Machine-learning estimates, not calculations

m-hafnium dioxide, N-Cd pair (Nᵢ–Cd_{Hf}); ML-HSE06 hybrid DFT (remark: shallow levels aren't counted); (−3/−1) transition level above the valence band 3.25 eV